Surrogate-model predictions for known or invented materials

When Sc₁₂Sn₂C₂S₉N₁₀ in #147 (T/K = 300) is calculated with ML-r²SCAN+rVV10, the lattice thermal conductivity is 2.34 W/(m K).

We ran ML-r²SCAN+rVV10 and r²SCAN on CdGaSbS in #160 and found that its mean longitudinal polar phonon is 30.5 meV.

We ran ML-r2SCAN on Ti(GeO₃)₂ in #14 and found that its electron polaron binding is 263 meV.

We ran ML-r²SCAN+U shifted to the HSE06 gap on NaBaFeO₃ in #64 and found that its Abbe number is 26.4.

We ran ML-r²SCAN with HSE06 band edges on NbCr₂ on a H-terminated diamond(100) substrate (remark: this method failed a lab check) and found that its hole barrier is 0.92 eV.

When Zn vacancy in CdZnGaAsS2 in P3m1 (in the growth that favours it most) is calculated with ML-r²SCAN+rVV10 with HSE06 band edges (remark: further charges may be stable), the formation energy with Fermi level at valence band top (charge +2) is 2.13 eV.

When La₂ZrMn₄ in #166 is calculated with ML-r²SCAN+rVV10, the Young's modulus is 80 GPa.

We ran ML-r²SCAN+U on Sr₄Te₃O₁₀ in #64 (T/K = 300) and found that its frequency below which heat is carried (50%) is 43.1 cm-1.